Surrogate-model predictions

Pa-3 PdSb2(100) on Pnnm PtGe2(101) by estimated r2SCAN+rVV10 => interfacial work of separation 1.71 J/m^2
rock-salt HgPo(110) on an A15 Cr$_3$Si(110) substrate by estimated r2SCAN+rVV10 => interfacial work of separation 3.29 J/m^2
Pbam Ca2SnO4(101) on I4/mmm Ca4P2O(001) by estimated r2SCAN+rVV10 => interfacial work of separation 1.03 J/m^2
R-3c Al2O3(0001) on R-3m RbSmS2(0001) by estimated r2SCAN+rVV10 => interfacial work of separation 0.43 J/m^2
orthorhombic Gd$_3$NbO$_7$(010) on a tetragonal Si$_3$Ge(110) [diamond structure (100)] substrate by estimated r2SCAN+rVV10 => interfacial work of separation 1.13 J/m^2
monoclinic Pt$_5$Se$_4$(001) on a monoclinic ZrSe$_3$(001) substrate by estimated r2SCAN+rVV10 (remark: this method failed a lab check: work of separation) => interfacial work of separation 0.57 J/m^2
rutile IrO$_2$(100) on a cubic Ca$_3$SnO(110) substrate by estimated r2SCAN+rVV10 (remark: this method failed a lab check: work of separation) => interfacial work of separation 2.49 J/m^2
hexagonal Mo$_2$GaC(10-10) on a cubic Laves phase ZrW$_2$(110) substrate by estimated r2SCAN+rVV10 => interfacial work of separation 3.93 J/m^2
orthorhombic NiSi(111) on a CsCl-type HoHg(110) substrate by estimated r2SCAN+rVV10 => interfacial work of separation 3.06 J/m^2
P63/mmc Cr2AlC(0001) on Pnma Co2Si(101) by estimated r2SCAN+rVV10 => interfacial work of separation 5.38 J/m^2
R-3m B13C2(0001) on Pnma SrCaGe(001) by estimated r2SCAN+rVV10 (remark: this method failed a lab check: work of separation) => interfacial work of separation 1.91 J/m^2
tetragonal AlInP$_2$(112) [zincblende (110)] on an orthorhombic LaScO$_3$(001) substrate by estimated r2SCAN+rVV10 => interfacial work of separation 1.73 J/m^2
cubic Cu$_3$TaS$_4$(100) on an orthorhombic SrBi$_2$Ta$_2$O$_9$(100) substrate by estimated r2SCAN+rVV10 => interfacial work of separation 0.74 J/m^2
cubic CoO(100) on an orthorhombic SiSe$_2$(110) substrate by estimated r2SCAN+rVV10 => interfacial work of separation 0.45 J/m^2
Pnma MgB4(100) on I4/mcm TlInTe2(100) by estimated r2SCAN+rVV10 => interfacial work of separation 0.49 J/m^2
Pm-3m LaPb3(110) on Pn-3m Ag2O(110) by estimated r2SCAN+rVV10 (remark: this method failed a lab check: work of separation) => interfacial work of separation 3.31 J/m^2
tetragonal CuInSe$_2$(110) on a rhombohedral NaInSe$_2$(11-20) substrate by estimated r2SCAN+rVV10 => interfacial work of separation 0.82 J/m^2
Cu(001)–rhombohedral MoB2-structured MoB$_2$(01−12) interface by estimated r2SCAN+rVV10 (remark: this method has passed no lab check, and failed one on pairs that react) => interfacial work of separation 3.38 J/m^2
hexagonal ZrNi$_3$(10-11) on a fcc Rh(100) substrate by estimated r2SCAN+rVV10 => interfacial work of separation 5.26 J/m^2
cubic CdTe(110) on a tetragonal InGaP$_2$(112) [zincblende (110)] substrate by estimated r2SCAN+rVV10 => interfacial work of separation 0.52 J/m^2
tetragonal Mo$_5$Si$_3$(100) on a hexagonal Cr$_2$AlC(0001) substrate by estimated r2SCAN+rVV10 => interfacial work of separation 5.05 J/m^2
fcc Pb(111) on a tetragonal SrAu$_2$O$_4$(112) substrate by estimated r2SCAN+rVV10 (remark: this method failed a lab check: work of separation) => interfacial work of separation 2.14 J/m^2
fcc Pd(111) on a rhombohedral KTbS$_2$(0001) substrate by estimated r2SCAN+rVV10 (remark: this method failed a lab check: work of separation) => interfacial work of separation 0.51 J/m^2
Pm-3m YbHg(111) on P-31m SrSb2O6(11-20) by estimated r2SCAN+rVV10 (remark: this method failed a lab check: work of separation) => interfacial work of separation 2.73 J/m^2